# ML estimates for possibly hypothetical materials (not simulated directly)

ML-DFT-r2SCAN run on amorphous MgAlSiTaOx (Mg:Al:Si:Ta = 49:23:15:13) (remark: a learned potential made the glass) finished: estimated gap with tail states = 4.09 eV